Estimated by a model fitted to DFT

Within ML-predicted HSE06, a complex of hafnium in place of one gallium atom and scandium at a gallium site in wurtzite GaN is found to have a neutral complex dissociation energy of 0.1 eV.
Within ML-HSE06, F in place of one O atom paired with Sb replacing a Sn atom in romarchite (SnO) is found to have a binding energy (positive if they attract) (between neutral defects) of -0.28 eV.
Within ML-predicted HSE06, P substituting for O next to a V_O vacancy in alpha-Al2O3 is found to have a pair binding energy (P_O(0) + v_O(+1) → P_O–v_O(+1)) of 2.08 eV.
Within ML-estimated HSE06, the first-neighbour pair formed by a single O interstitial and an interstitial Be atom in polar orthorhombic HfO2 is found to have a binding energy of the neutral pair of 5.26 eV.